compound  symmetry  case  functional  remark  result
Au3Mg8  C2/m  -  ML-r2SCAN  -  free-carrier plasma frequency 5.94 eV
non-crystalline La/Al-doped SiO2 (10 cation % La and 10 cation % Al)  -  -  an ML model of a learned potential  -  density 2.64 g/cm^3
MgNb4O8V  Pbcn  -  ML-r2SCAN+U  -  electron band mass 4.2 mₑ
ordered NiGe0.125Sn0.875  P-1  Ni hopping between interstitial positions, path: the easiest  ML-r2SCAN on a learned potential's paths  -  activation energy for migration 0.94 eV
RuAl(110) on a Ta-terminated Ta2B(001) (CuAl2 structure) substrate  -  -  ML-r2SCAN+rVV10  this method failed a lab check  interfacial work of separation 5.12 J m⁻²
largely disordered Tl3Cr deposited on amorphous ZrO2, with 2 interfacial O atoms per nm²  -  -  ML-r2SCAN  a learned potential made the glass  work of separation with slabs frozen at the interface geometry 1.57 J m⁻²
O4ScTa  C2/c  -  ML-r2SCAN  -  ε_s 27.6
monolayer arsenene on a W(110) electrode  -  -  ML-r2SCAN+rVV10 with HSE06 band edges  this method failed a lab check  electron Schottky barrier 0.88 eV